Estimates for ideal, clean interfaces

## I4/mmm Gd2BiO2(001) on Pm-3m KMgH3(100)
ML-estimated r²SCAN+rVV10 results
remark: this method failed a lab check: work of separation
interfacial work of separation: 1 J m-2

## Nb3Pt(110)/YMg(110)
ML-estimated r²SCAN+rVV10 results
interfacial work of separation: 3.5 J m-2

## YPd3(100)/ZnTe(100)
ML-estimated r²SCAN+rVV10 results
remark: this method failed a lab check: work of separation
interfacial work of separation: 1.6 J m-2

## MgTi2O5(110)/FeP2(010)
ML-estimated r²SCAN+rVV10 results
interfacial work of separation: 1.1 J m-2